Machine-learning estimates for known or invented materials (not simulated directly).

We ran ML-r2SCAN+rVV10 on bilayer CaInP2Se6 (remark: this method failed a lab check) and found that its W_sep is 0.24 J/m2.

When AcHO [Pnma] is calculated with ML-r2SCAN meta-GGA, the isotopically pure average lattice thermal conductivity at 300 K (r2SCAN, BTE) is 8 W/(m K).

When LaMg10In6Ni8 [Cmcm, #63] is calculated with ML-r2SCAN meta-GGA, the unscreened plasma frequency is 3.0 eV.

We ran ML-r2SCAN meta-GGA on melt-quenched amorphous AlSiSrOx (Al:Si:Sr = 38:34:28) (remark: a learned potential made the glass) and found that its energy of formation is -3.2 eV atom⁻¹.

We ran ML-r2SCAN meta-GGA on HgSc2SiP4(110) [Pmn21, #31] and found that its ionization potential (IP) is 5.3 eV.

We ran ML-r2SCAN+rVV10 on dilute-limit Ga incorporation in Ti [P63/mmc, #194] and found that its enthalpy of dissolution of the solute from its elemental form is -1.1 eV.

When H29C20N3O8 [R3m, #160] is calculated with ML-r2SCAN+rVV10, the bulk elastic modulus is 16 GPa.

When LiIn2Al3S8 [Imm2, #44] is calculated with ML-r2SCAN+rVV10, the electron effective mass m* is 0.4 m₀.

We ran ML-HSE06 hybrid DFT on the (110) surface of BaO [Fm-3m] (from the bulk band edges) and found that its ionization potential (IP) is 3.8 eV.

When Sr7Y2Ru7PbBr44 [Cm, #8] is calculated with ML-r2SCAN+rVV10, the electron effective mass m* is 18 m₀.

We ran ML-r2SCAN meta-GGA on SrLu2O4(130) [Cmcm, #63] and found that its ionization potential (IP) is 4.2 eV.

When RhMn on amorphous SiO2 is calculated with ML-r2SCAN meta-GGA (remark: a learned potential made the glass; this method failed a lab check), the eWF is 4.5 eV.

When a neutral vacant N site (Vac_N) in La8P3NO6 [Cmcm, #63] (N-rich limit) is calculated with ML-r2SCAN meta-GGA, the ΔEf is 3.3 eV.

We ran ML-r2SCAN+rVV10 on amorphous Si52Pd22Al14Ba12 oxide (remark: a learned potential made the glass) and found that its formation energy E_f is -2.7 eV atom⁻¹.

We ran ML-r2SCAN+rVV10 on Mg4Te3S [Pmm2, #25] and found that its isotopically pure average lattice thermal conductivity at 300 K (r2SCAN, BTE) is 9 W/(m K).

We ran ML-DFT (PBEsol) on MoMnFeAl(110) [F-43m, #216] and found that its surface energy σ is 3.1 J/m2.

We ran ML-r2SCAN, quasi-harmonic to first order on MgBe3PbB3P3O18 [P-6c2, #188] and found that its direction-averaged linear expansion coefficient αL(300 K) computed with the r2SCAN functional is 2 10⁻⁶/K.

We ran ML-r2SCAN+rVV10 on the cubic LiCl(100)/tetragonal Ca4As2O(001) interface (remark: this method failed a lab check) and found that its ideal work of separation is 0.5 J/m2.

When Mg5Ti20In7Sb10 [P-3m1, #164] is calculated with ML-r2SCAN meta-GGA, the shear modulus μ is 48 GPa.

When melt-quenched amorphous ZrYHfOx (Zr:Y:Hf = 40:39:21) is calculated with ML-r2SCAN meta-GGA (remark: a learned potential made the glass), the low-frequency dielectric constant is 21.

When SrAgZnCo2 [I-4m2, #119] is calculated with ML-r2SCAN meta-GGA, the shear modulus μ is 28 GPa.

We ran ML-r2SCAN meta-GGA on LiNi4Si(100) [Cmmm, #65] and found that its surface energy σ is 1.9 J/m2.

We ran ML-r2SCAN+rVV10 on melt-quenched amorphous indium magnesium oxide (Mg/(In+Mg) = 0.11) (remark: a learned potential made the glass) and found that its Young's modulus of elasticity is 111 GPa.

When MgSe [P63mc] is calculated with ML-r2SCAN+rVV10, the average linear thermal expansion coefficient at 300 K is 5 10⁻⁶/K.

We ran ML-r2SCAN+rVV10 on the tetragonal MoB(001)/hexagonal AcBr3(11-20) interface (remark: this method failed a lab check) and found that its ideal work of separation is 0.4 J/m2.

We ran ML-HSE06 + SOC on the InAs/In0.4375Al0.5625As0.75Sb0.25 heterojunction, strained to GaAs (001) (remark: this method failed a lab check) and found that its valence band offset of the first layer with respect to the second layer is 0.0 eV.

When the (100) surface of Ba18Nb6Ni2O35 [P21] (from the bulk band edges) is calculated with ML-r2SCAN meta-GGA, the ionization potential (IP) is 3.0 eV.

When Y4GeSi2O9F6 [Cmcm] is calculated with ML-HSE06 hybrid DFT, the ε_inf is 2.8.

We ran ML-r2SCAN+rVV10 on Ir(111) on LaAlO3(10−10) (remark: this method failed a lab check) and found that its ideal work of separation is 1.1 J/m2.

We ran an ML model of a dielectric-dependent hybrid + SOC on the β-Al1.5In0.25Ga0.25O3/β-AlGaO3 heterojunction, strained to β-Al0.75Ga1.25O3 (001) (remark: this method failed a lab check) and found that its valence band offset of the first layer with respect to the second layer is -0.1 eV.

When CoFe2S3 [Pmmn, #59] (temperature: 300) is calculated with ML-r2SCAN+rVV10, the isotopically pure average lattice thermal conductivity at 300 K (r2SCAN, BTE) is 10 W/(m K).

When TiAl(101) on LaScO3(100) is calculated with ML-r2SCAN+rVV10 (remark: this method failed a lab check), the ideal work of separation is 1.8 J/m2.